Learned estimates of DFT results for materials that may not exist:

crystal & space group & functional & result \\
\hline
Na₂MgSn₂Se₆ & No. 12 & ML-r²SCAN+rVV10 & shear modulus 23.0 GPa \\
InP(110)/RbH(110) heterojunction & - & ML-r²SCAN+rVV10 with HSE06 band edges & valence offset (film less substrate) 1.92 eV \\